Estimates for ideal, clean interfaces

According to ML-predicted r2SCAN+rVV10, P63/mmc V2AlC(0001) on Fm-3m Co2MnGe(110) has a work of separation of 5.2 J m-2.

At the ML-predicted r2SCAN+rVV10 level, a cubic Cu(100)/orthorhombic InS(100) junction (remark: this method failed a lab check: work of separation) shows a work of separation of 1.2 J m-2.

According to ML-predicted r2SCAN+rVV10, P4/nmm PaAs2(001) on R-3m B13C2(0001) has a work of separation of 2.3 J m-2.

According to ML-predicted r2SCAN+rVV10, a monoclinic Ni₃Sn₄(100)/tetragonal MgGeP₂(110) junction (remark: this method failed a lab check: work of separation) has a work of separation of 2 J m-2.

At the ML-predicted r2SCAN+rVV10 level, a tetragonal NbTe₄(110)/hexagonal NbAu₂(10-10) junction shows a work of separation of 2.4 J m-2.

At the ML-predicted r2SCAN+rVV10 level, P63/mmc InGaO3(0001) on R-3m B6P(0001) shows a work of separation of 3.1 J m-2.

At the ML-predicted r2SCAN+rVV10 level, Pt(001) on top of Nb-terminated Nb₂AlC(0001) (remark: this method has passed no lab check, and failed one on pairs that react) shows a work of separation of 6.7 J m-2.

At the ML-predicted r2SCAN+rVV10 level, P-3m1 SrMg2Sb2(0001) on R3m KNO3(11-20) shows a work of separation of 0.6 J m-2.

According to ML-predicted r2SCAN+rVV10, R-3m MgCN2(01-12) on I4/mmm Na2HgO2(001) has a work of separation of 0.5 J m-2.

According to ML-predicted r2SCAN+rVV10, Ba(110) on top of Y₂SiO₅(001) (remark: this method failed a lab check: a work of adhesion's change between two substrates) has a work of separation of 1 J m-2.

At the ML-predicted r2SCAN+rVV10 level, P6/mmm YCu5(10-10) on Cmcm TaB(001) shows a work of separation of 3.8 J m-2.

According to ML-predicted r2SCAN+rVV10, a tetragonal CuAl₂(101)/hexagonal VB₂(10-12) junction has a work of separation of 3.3 J m-2.

At the ML-predicted r2SCAN+rVV10 level, an orthorhombic RuAs₂(101)/trigonal HfS₂(0001) junction shows a work of separation of 0.7 J m-2.

At the ML-predicted r2SCAN+rVV10 level, Fm-3m Co2MnSi(211) on I41/amd Sn(100) shows a work of separation of 2.3 J m-2.

According to ML-predicted r2SCAN+rVV10, a cubic SrS(100)/monoclinic Al₂O₃(100) junction has a work of separation of 0.5 J m-2.

According to ML-predicted r2SCAN+rVV10, a hexagonal Ti(10-11)/monoclinic InGa₃N₄(010) [wurtzite (11-20)] junction (remark: this method failed a lab check: work of separation) has a work of separation of 4 J m-2.